crystal & space group & functional & absorptive part of the interband relative permittivity at 3 eV \\
\hline
orthorhombic Zn5NiTi6 & Immm, no. 71 & ML-r²SCAN & 14.0 \\
monoclinic In2AgZn6 & C2/m, no. 12 & ML-r²SCAN & 9.7 \\